Surrogate-model predictions

Calculations on the Na_Si-O_i complex in 4H-SiC (P63mc) with ML-predicted HSE06 yield a complex binding energy for total charge -2 of 1.41 eV.
With ML-predicted HSE06, we obtain for Re on the Hf site next to a Zr_Hf substitution in monoclinic HfO2 (remark: shallow levels aren't counted) a -2/-3 level, VBM-referenced of 5.65 eV.